Estimates from a network trained on simulations for known or invented materials (not first-principles results).

glassy (SiO₂)₀.₇₁(TiO₂)₀.₂₉ / ML-DFT-HSE06 (remark: a learned potential made the glass) / predicted gap with tail states 4.87 eV
glassy Si₀.₆₆Y₀.₂₂La₀.₁₂O₀.₉₉N₀.₅₆ / ML-DFT-r2SCAN (remark: a learned potential made the glass) / predicted gap with tail states 3.42 eV
Zr3Zn27Cu4Pd2 (space group P2/m) / ML-r2SCAN, quasi-harmonic to first order / mean linear thermal expansion at 300 K by r2SCAN 16.5 10⁻⁶/K
cubic Nb₃AlN (space group Pm3̄m, cubic) / ML-r2SCAN, quasi-harmonic to first order / mean linear thermal expansion at 300 K by r2SCAN 6.2 10⁻⁶/K
monoclinic Pd₂Zn₁₃(001) surface (space group C2/m, monoclinic) / ML-DFT-r2SCAN / work function 4.34 eV
hexagonal ruthenium (space group P6₃/mmc, hexagonal), dilute solid solution of copper / ML-DFT-r2SCAN / heat of solution from its element 0.90 eV
Sr2Cu4InSi3 (space group P-4m2) / ML-DFT-r2SCAN / predicted band gap 0.00 eV
hexagonal gold (space group P6₃/mmc, hexagonal), dilute solid solution of tin / ML-DFT-r2SCAN / heat of solution from its element 0.08 eV
cubic In₄SiSe₄ (space group Pa3̄, cubic) / ML-DFT-r2SCAN / electronic permittivity 8.4
rhombohedral Ta₈Rh (space group R3̄, rhombohedral) / ML-DFT-r2SCAN / shear modulus 73 GPa
orthorhombic MgZnTe₂ (space group Pna2₁, orthorhombic) / ML-r2SCAN+rVV10 / formation energy -0.76 eV/atom
cubic Cr (110) grown on tetragonal Cu₂CdGeTe₄ (001) / ML-r2SCAN+rVV10 (remark: this method failed a lab check) / work of separation 2.12 J/m²
interface between BaSi and AlAs (001) / ML-DFT-r2SCAN / interface energy -0.37 J/m²
Al₂O₃/Rh₃W interface / ML-DFT-r2SCAN (remark: a learned potential made the glass) / unrelaxed work of separation 1.46 J/m²
P63/mmc Zn(0001) on Pmmn Cu3Sn(100) / ML-r2SCAN+rVV10 (remark: this method failed a lab check) / work of separation 1.57 J/m²
β-Ga₂O₃/β-AlInₓGa₁₋ₓO₃ (x = 0.25) grown on β-Al₀.₇₅In₀.₅Ga₀.₇₅O₃(010) / an ML model of a dielectric-dependent hybrid+SOC (remark: this method failed a lab check) / electron barrier from the first layer into the second 0.62 eV
triclinic Li₃Ag₉Se₂S₄ (space group P1, triclinic) / ML-DFT-HSE06 / predicted band gap 1.12 eV
tetragonal WCo₅Ga₄(113) surface (space group P4/mmm, tetragonal) / ML-DFT-r2SCAN / work function 4.62 eV
Ca(SbF6)F (space group P-1) / ML-DFT-HSE06 / electronic permittivity 2.03
NbRuP (space group Pnma), (100) surface / ML-DFT-r2SCAN / work function 3.78 eV
tetragonal Y₄AuZn₃ (space group P4/mmm, tetragonal) / ML-DFT-r2SCAN / shear modulus 37.4 GPa
SiO₂/Ti₃Pt interface / ML-DFT-r2SCAN (remark: a learned potential made the glass; this method failed a lab check) / effective work function 3.82 eV
monoclinic Sr₄Ca₂ScAgHf₈O₂₄ (space group Pm, monoclinic), temperature: 300 / ML-DFT-r2SCAN / mean lattice thermal conductivity with one isotope of each element at 300 K by the Boltzmann equation in r2SCAN 2.01 W/(m K)
rhombohedral TlDyTe₂ (space group R3̄m, rhombohedral) / ML-r2SCAN and r2SCAN+rVV10 / static dielectric constant 20.1
orthorhombic WMoO₆(114) surface (space group Imma, orthorhombic) / ML-DFT-r2SCAN / surface energy 0.44 J/m2
Ba9Sr3Pt2WO18 (space group P21/c) / ML-DFT-HSE06 / electronic permittivity 4.11
triclinic Al₇RhO₁₂(110) surface (space group P1̄, triclinic) / an ML model of the study of adsorption in HSE06 (starting from r2SCAN's structures) / adsorption energy of H by HSE06 -0.66 eV
Cu3P12Pt2S9Br5 (space group P2) / ML-r2SCAN+rVV10 / formation energy -0.34 eV/atom
cubic Ir (100)/tetragonal SrMoO₄ (001) contact / ML-r2SCAN+rVV10 with HSE06 band edges (remark: this method failed a lab check) / electron barrier 1.20 eV
Al0.125Ga0.875As/In0.5625Al0.4375P on InP(110) / ML-HSE06+SOC (remark: this method failed a lab check) / electron barrier from the first layer into the second 0.52 eV
rhombohedral Sr₆YTi₂PbN₄ (space group R3m, rhombohedral), neutral V_{N} defect, N-rich / ML-DFT-r2SCAN / formation energy 4.05 eV
orthorhombic Mg₉AgIr₂Ru₂Rh₆ (space group Pmm2, orthorhombic) / ML-DFT-r2SCAN / plasma frequency 4.94 eV